Estimates, from a fitted model

For each compound: ML-estimated formation enthalpy [eV atom⁻¹]; ML-estimated elastic modulus E [GPa]
potassium cadmium bromide (K₄CdBr₆), -1.80 19.5
intermetallic YbMo₂, 0.00 122
indium tungsten oxide (In₂WO₆), -2.04 207
cadmium bromide (CdBr₃), -0.94 21.6
cesium zinc fluoride (Cs₂ZnF₄), -2.91 33.0
nickel tungsten oxide (Ni₃WO₆), -1.65 204
Ba2Li3C6N6O6F, -1.38 58
RuSi₂, -0.50 274
ScSm2Cl3Br6, -2.27 26.9
Tl4Se, -0.18 27.1
HoCuPb, -0.47 113
holmium magnesium gallium sulfide (Ho₃MgGaS₇), -1.93 89
Cu6As4Se9, -0.18 59
intermetallic Co₂TiHg (Fm3̄m, #225), -0.18 194
gold silver oxide (AuAg₃O₂), -0.16 19.5
rubidium barium oxide (Rb₀.₂Ba₀.₈O₂), -1.99 66